Surrogate-model predictions

- corundum (Al2O3), B substitutional on Al adjacent to an O interstitial: estimated DFT-HSE06 (remark: shallow levels aren't counted) (+/0) thermodynamic transition level above the valence band edge 1.66 eV
- alpha-quartz GeO2 (P3121, No. 152), C substitutional on O adjacent to a La substitutional on Ge: ML-estimated DFT-HSE06 (remark: shallow levels aren't counted) (2-/3-) thermodynamic transition level above the valence band edge 5.19 eV
- HfSiO4 (I41/amd), W on Hf's site next to Y on Si's site: surrogate DFT-HSE06 (remark: shallow levels aren't counted) (2-/3-) thermodynamic transition level above the valence band edge 6.54 eV
- quartz (SiO2) (P3221, No. 154), P substitutional on Si adjacent to an Y substitutional on Si: estimated DFT-HSE06 (remark: shallow levels aren't counted) (0/2-) thermodynamic transition level above the valence band edge 6.66 eV
- monoclinic HfO2 (P21/c), Fe on Hf's site next to W on Hf's site: ML-DFT-HSE06 (remark: shallow levels aren't counted) (+/0) thermodynamic transition level above the valence band edge 2.77 eV
- monoclinic InGaZnO4 (P2/m, No. 10), B substitutional on Zn adjacent to a Re substitutional on Zn, chemically ordered alloy: ML-estimated DFT-HSE06 (remark: shallow levels aren't counted) (3+/2+) thermodynamic transition level above the valence band edge 2.38 eV
- baddeleyite (ZrO2), Ga substitutional on Zr adjacent to a Zn substitutional on Zr: ML-estimated DFT-HSE06 (remark: shallow levels aren't counted) (-/3-) thermodynamic transition level above the valence band edge 1.71 eV
- wurtzite ZnO (P63mc), Ti on Zn's site next to interstitial Zn: surrogate DFT-HSE06 (remark: shallow levels aren't counted) (3+/2+) thermodynamic transition level above the valence band edge 1.72 eV
- cubic CaF2 (Fm-3m, No. 225), Mn substitutional on Ca adjacent to a P substitutional on F: surrogate DFT-HSE06 (remark: shallow levels aren't counted) (+/0) thermodynamic transition level above the valence band edge 4.11 eV
- GaP, Mo substitutional on Ga adjacent to an interstitial Be atom: ML-estimated DFT-HSE06 (remark: shallow levels aren't counted) (0/-) thermodynamic transition level above the valence band edge 1.71 eV
- wurtzite GaN (P63mc), As on N's site next to interstitial Ni: ML-DFT-HSE06 (remark: shallow levels aren't counted) (2+/+) thermodynamic transition level above the valence band edge 0.91 eV
- 4H-SiC (P63mc, No. 186), Ag substitutional on C adjacent to an interstitial H atom: estimated DFT-HSE06 (remark: shallow levels aren't counted) (-/2-) thermodynamic transition level above the valence band edge 2.05 eV
- zinc-blende ZnS (F-43m), interstitial Na next to interstitial Ni: ML-DFT-HSE06 (remark: shallow levels aren't counted) (2+/+) thermodynamic transition level above the valence band edge 0.97 eV
- AlN, In substitutional on Al adjacent to an interstitial Ni atom: ML-estimated DFT-HSE06 (remark: shallow levels aren't counted) (2+/+) thermodynamic transition level above the valence band edge 1.17 eV
- zincblende Si0.5Ge0.5, O substitutional on Si adjacent to an O substitutional on Si, chemically ordered alloy: estimated DFT-HSE06 (remark: shallow levels aren't counted) (2+/0) thermodynamic transition level above the valence band edge 0.41 eV
- beta-Si3N4, Mg substitutional on Si adjacent to an interstitial Li atom: ML-DFT-HSE06 (remark: shallow levels aren't counted) (+/0) thermodynamic transition level above the valence band edge 0.06 eV